Surrogate-model predictions

crystal & theory & remark & result \\
\hline
BaH$_{2}$ (001)/KMgF$_{3}$ (100) & surrogate r2SCAN+rVV10 & - & work of interfacial separation 0.79 J/m2 \\
GaS (0001)/CaAgP (0001) & surrogate r2SCAN+rVV10 & - & work of interfacial separation 0.53 J/m2 \\
MnGa (001)/Ca$_{4}$Al$_{6}$O$_{13}$ (100) & surrogate r2SCAN+rVV10 & this method failed a lab check: work of separation & work of interfacial separation 1.17 J/m2 \\
LaMg$_{3}$ (111)/TiRe (111) & surrogate r2SCAN+rVV10 & - & work of interfacial separation 3.34 J/m2 \\
P4/mmm TiAlN2(001) [rock salt (100)] on Cmcm HfTe5(010) & surrogate r2SCAN+rVV10 & - & work of interfacial separation 0.97 J/m2 \\
Dy (10$\bar{1}$0)/ThS$_{2}$ (001) & surrogate r2SCAN+rVV10 & this method failed a lab check: work of separation & work of interfacial separation 1.85 J/m2 \\
I4/m Ti5Se4(110) on Fm-3m Th(100) & surrogate r2SCAN+rVV10 & - & work of interfacial separation 1.73 J/m2 \\
LiGa (110)/HfN (100) & surrogate r2SCAN+rVV10 & - & work of interfacial separation 1.6 J/m2 \\
Pm-3m VIr3(110) on P-62m Pt2Ge(10-10) & surrogate r2SCAN+rVV10 & - & work of interfacial separation 4.17 J/m2 \\
Pd(111) on SrF2(110) (fluorite structure) & surrogate r2SCAN+rVV10 & this method failed a lab check: a work of adhesion's change between two substrates & work of separation (WoS) 0.58 J/m2 \\
BaTe (100)/CaO (100) & surrogate r2SCAN+rVV10 & - & work of interfacial separation 0.48 J/m2 \\
ThRh$_{3}$ (100)/TiCoSb (110) & surrogate r2SCAN+rVV10 & this method failed a lab check: work of separation & work of interfacial separation 4.1 J/m2 \\
InF$_{3}$ (10$\bar{1}$4)/MgSiN$_{2}$ (010) & surrogate r2SCAN+rVV10 & - & work of interfacial separation 2.6 J/m2 \\
MoSi$_{2}$ (001)/SiTe$_{2}$ (0001) & surrogate r2SCAN+rVV10 & - & work of interfacial separation 1.08 J/m2 \\
Fm-3m Pd(100) on I4/mmm HfH2(101) & surrogate r2SCAN+rVV10 & - & work of interfacial separation 4.03 J/m2 \\
WSi$_{2}$ (001)/MgPd (111) & surrogate r2SCAN+rVV10 & - & work of interfacial separation 3.38 J/m2 \\
SrGa$_{4}$ (103)/TaSb$_{2}$ (20$\bar{1}$) & surrogate r2SCAN+rVV10 & - & work of interfacial separation 1.32 J/m2 \\
ThNi$_{2}$ (10$\bar{1}$0)/SrS$_{2}$ (100) & surrogate r2SCAN+rVV10 & this method failed a lab check: work of separation & work of interfacial separation 3.06 J/m2 \\
P4/mmm FePt(001) on P63/mmc Ti2AlC(0001) & surrogate r2SCAN+rVV10 & - & work of interfacial separation 5.17 J/m2 \\
VB (010)/Cu$_{3}$AsS$_{4}$ (110) & surrogate r2SCAN+rVV10 & this method failed a lab check: work of separation & work of interfacial separation 2.87 J/m2 \\
CuAu (001)/MoGe$_{2}$ (100) & surrogate r2SCAN+rVV10 & - & work of interfacial separation 3.24 J/m2 \\
Pd$_{2}$Si (11$\bar{2}$1)/Ta$_{5}$Si$_{3}$ (101) & surrogate r2SCAN+rVV10 & - & work of interfacial separation 3.82 J/m2 \\
Pd (111)–Ta$_{2}$Si (101) interface & surrogate r2SCAN+rVV10 & this method has passed no lab check, and failed one on pairs that react & work of separation (WoS) 4.7 J/m2 \\
TiN (001)–CaO (001) interface & surrogate r2SCAN+rVV10 & this method failed a lab check: a work of adhesion's change between two substrates & work of separation (WoS) 0.69 J/m2 \\
I-42m Cu2ZnGeS4(001) on Fm-3m MgS(100) & surrogate r2SCAN+rVV10 & - & work of interfacial separation 0.8 J/m2 \\
I41/a SrMoO4(112) on P21/m Zn3Mo2O9(001) & surrogate r2SCAN+rVV10 & - & work of interfacial separation 0.98 J/m2 \\
cubic ZrO$_{2}$ (110)/Zn$_{2}$SnO$_{4}$ (100) [spinel (110)] & surrogate r2SCAN+rVV10 & - & work of interfacial separation 1.92 J/m2 \\
Pm-3m ErMg(111) on R-3m Sr3P2O8(0001) & surrogate r2SCAN+rVV10 & this method failed a lab check: work of separation & work of interfacial separation 1.51 J/m2 \\
YPt$_{3}$ (100)/Nb$_{3}$Pt (100) & surrogate r2SCAN+rVV10 & - & work of interfacial separation 5.31 J/m2 \\
Ba$_{2}$ZrS$_{4}$ (001)/NaYS$_{2}$ (10$\bar{1}$4) & surrogate r2SCAN+rVV10 & - & work of interfacial separation 0.57 J/m2 \\
LaPb$_{3}$ (100)/Na$_{2}$HgO$_{2}$ (001) & surrogate r2SCAN+rVV10 & this method failed a lab check: work of separation & work of interfacial separation 1.25 J/m2 \\
Cu$_{2}$SnTe$_{3}$ (010)/HgCdO$_{2}$ (11$\bar{1}$) & surrogate r2SCAN+rVV10 & this method failed a lab check: work of separation & work of interfacial separation 0.51 J/m2 \\